Estimated by a model fitted to DFT

ML-r2SCAN+rVV10 run on zinc-blende BeTe(111)B/zircon-type ZrSiO₄(100) interface finished: W_sep = 0.84 J/m^2
ML-r2SCAN+rVV10 run on zinc-blende BeTe(111)B/rhombohedral ZrCl₂(0001) interface finished: W_sep = 0.17 J/m^2
ML-r2SCAN+rVV10 run on orthorhombic SrRuO₃(010)/cubic La(100) interface finished: W_sep = 5.26 J/m^2
ML-r2SCAN+rVV10 run on B2 ErMg(100)/tetragonal WO₃(001) interface (remark: this method failed a lab check: work of separation) finished: W_sep = 4.49 J/m^2
ML-r2SCAN+rVV10 run on P63/mmc NiSb(10-11) on I4/mmm Gd2BiO2(001) finished: W_sep = 2.37 J/m^2
ML-r2SCAN+rVV10 run on R-3m SmSI(0001) on P-3m1 SnS2(0001) finished: W_sep = 0.16 J/m^2
ML-r2SCAN+rVV10 run on ZrSi2-type HfGe₂(010)/antiperovskite Ti₃AlN(110) interface finished: W_sep = 3.81 J/m^2
ML-r2SCAN+rVV10 run on Zr(0001) on VB(111) (CrB structure) (remark: this method has passed no lab check, and failed one on pairs that react) finished: W_sep = 4.49 J/m^2
ML-r2SCAN+rVV10 run on Fm-3m Au(100) on P6/mmm YCo5(10-10) finished: W_sep = 3.09 J/m^2
ML-r2SCAN+rVV10 run on tetragonal Nb₅Te₄(100)/cubic Ti₂C(110) interface finished: W_sep = 2.26 J/m^2
ML-r2SCAN+rVV10 run on cubic CaO(100)/hexagonal CdSe(10-10) interface finished: W_sep = 0.56 J/m^2
ML-r2SCAN+rVV10 run on cubic PrB₆(111)/antifluorite Na₂Te(111) interface (remark: this method failed a lab check: work of separation) finished: W_sep = 0.4 J/m^2